Mg6BeZnTe8 (magnesium beryllium zinc telluride) [P-43m, no. 215] was studied in ML-hybrid DFT (HSE06), where its estimated band gap Eg equals 3.0 eV.
RbLaTe2O8 [C2/c] was studied in ML-hybrid DFT (HSE06), where its estimated band gap Eg equals 4.0 eV.
Tc(O2)F4 [Cmmm] was studied in ML-hybrid DFT (HSE06), where its estimated band gap Eg equals 2.0 eV.
SnV2CS2 [Immm, no. 71] was studied in ML-hybrid DFT (HSE06), where its estimated band gap Eg equals 0.0 eV.
Ra4Sc3SbRuBr8 [Pm, no. 6] was studied in ML-hybrid DFT (HSE06), where its estimated band gap Eg equals 0.6 eV.
K10Li2In3Sb4As3 [R3] was studied in ML-hybrid DFT (HSE06), where its estimated band gap Eg equals 1.4 eV.
SmTl2AgHg3F12 [Immm, no. 71] was studied in ML-GW (G0W0@r²SCAN) (remark: 4f levels left out), where its estimated band gap Eg equals 3.6 eV.
Within ML-hybrid DFT (HSE06), Fr6Au3Se2Br23Cl6 [P1, no. 1] is found to have an estimated band gap Eg of 2.2 eV.
Within ML-hybrid DFT (HSE06), C14H4S12 [P-1, no. 2] is found to have an estimated band gap Eg of 2.0 eV.
Mg2ZnO3 (magnesium zinc oxide) [R3m, no. 160] was studied in ML-hybrid DFT (HSE06), where its estimated band gap Eg equals 3.8 eV.
Na2MgTe2 [I-42d] was studied in ML-hybrid DFT (HSE06), where its estimated band gap Eg equals 3.0 eV.
Ba2LiScV4O14 [P4/mmm, no. 123] was studied in ML-hybrid DFT (HSE06), where its estimated band gap Eg equals 4.4 eV.